Rough figures, taken from calculations and perturbed at random

When lanthanum migration by the vacancy mechanism in HfO2 (Pca21) (polar orthorhombic, on Hf's site, paired with a vacancy of Hf, charge -5) is calculated with approximate r2SCAN (remark: The r2SCAN search in 96 sites also met a path whose top is at only about 2.7 eV), the diffusion barrier (within the (0 1 0) plane) is 3.27 eV.
We ran approximate HSE06 on Te substituting Si and migrating via a Si vacancy in the +1 charge state in SiC (4H, unpaired electrons: 1) and found that its migration barrier (within the (0 0 1) plane) is 6.1 eV.
We ran approximate HSE06 on the Si_B-V_B complex in cubic BN and found that its binding energy with the Fermi level at mid-gap is 2.2 eV.
We ran approximate HSE06 on the nearest-neighbour pair of Ge at a site normally held by Ga and Ti on the Ga sublattice in β-Ga2O3 and found that its charge transition level (+2/+1) below the conduction band minimum is 0.91 eV.